ML estimates for real and hypothetical materials:

* orthorhombic strontium scandium telluride SrSc₂Te₄ (Pnma): ML-r2SCAN, without spin-orbit coupling, over all directions CBM effective mass 0.6 m₀
* amorphous As₁₃S₃₃Se₄₅W₉: ML-DFT (r2SCAN) (remark: a learned potential made the glass) static dielectric constant 8
* 1L arsenene supported on nickel(111): ML-r2SCAN+rVV10 unrelaxed work of separation W_sep 1.7 J/m²
* 1L germanium selenide supported on ruthenium(10-11): ML-r2SCAN+rVV10 with HSE06 band edges (remark: this method failed a lab check) electron barrier height 0.8 eV
* triclinic Mo₁₂H₁₂Br₂CdN₂O₂ (P-1), point defect Va_H: ML-r2SCAN+rVV10 with HSE06 band edges (remark: further charges may be stable) ε(1+/0) − E_v 0.9 eV
* orthorhombic ZrPtCu intermetallic (Cmcm): ML-DFT (r2SCAN) modulus of elasticity in shear 63 GPa
* monoclinic Ag₂ZnGeTe₄ (Pc), Ag–Zn antisite pair, charge: 0: ML-DFT (r2SCAN) site-exchange energy for two neighboring atoms 0.2 eV
* rhombohedral rubidium ferrite (R-3m), for T = 300 K: ML-DFT (r2SCAN) lattice thermal conductivity κ_pure of isotopically pure material 6 W m-1 K-1
* amorphous S₂₀Sb₄₈Te₃₂: ML-r2SCAN+rVV10 (remark: a learned potential made the glass) density (d) 5.4 g/cm^3
* tetragonal calcium indium gallium phosphide Ca₃InGaP₄ (121) (P4₂/m): ML-DFT (r2SCAN) surface formation energy 0.7 J/m²
* amorphous In₈₅N₁₅: ML-DFT (r2SCAN) (remark: a learned potential made the glass) E_form 0.0 eV atom⁻¹
* amorphous Sn71Ge17P12 oxide: ML-r2SCAN+rVV10 (remark: a learned potential made the glass) E_form -1.8 eV atom⁻¹
* MgSe (Fm-3m), Al on Mg's site, in the growth that favours it most: ML-r2SCAN with HSE06 band edges (remark: further charges may be stable) formation energy ΔE_f with the Fermi level at the center of the bandgap 0.2 eV
* tetragonal germanium disulphide (I-42d), point defect Ga_Ge: ML-hybrid DFT (HSE06) (remark: further charges may be stable) ε(0/1-) − E_v 0.7 eV
* monoclinic scandium titanium nitride ScTi₄N₆ (10-1) (C2/m): ML-DFT (r2SCAN) surface formation energy 1.3 J/m²
* cubic dysprosium oxide (110)/rhombohedral alumina(0001) heterostructure: ML-r2SCAN+rVV10 with HSE06 band edges (remark: 4f levels left out) VBO (Dy₂O₃ − Al₂O₃) 0.7 eV
* amorphous Ga₂₃Ge₇S₅₃Si₁₇: ML-r2SCAN+D3 (remark: a learned potential made the glass) estimated bandgap without tail states 2.2 eV
* orthorhombic Mg₂CuGa intermetallic (Cmcm): ML-DFT (r2SCAN) ΔE_f -0.1 eV atom⁻¹
* orthorhombic CZGeS (Pmn2₁), point defect Ge_Zn: ML-hybrid DFT (HSE06) (remark: further charges may be stable) ε(1+/0) − E_v 0.5 eV
* orthorhombic molybdenum trioxide (100)/cubic potassium chloride (100) heterostructure: ML-r2SCAN+rVV10 with HSE06 band edges VBO (MoO₃ − KCl) -1.9 eV
* tetragonal VIr₆Cu intermetallic (P4/mmm), (112) slab: ML-RPBE E_ads of NH (RPBE) -0.2 eV
* MnVTe4 (P2/m): ML-r2SCAN+rVV10 compression modulus 33 GPa
* orthorhombic HfY intermetallic (Cmcm): ML-DFT (r2SCAN) mean linear CTE at 300 K 8 ppm/°C
* monoclinic RhPt₂ intermetallic (P2₁/m), (110) slab: ML-r2SCAN+rVV10 work function φ 5.3 eV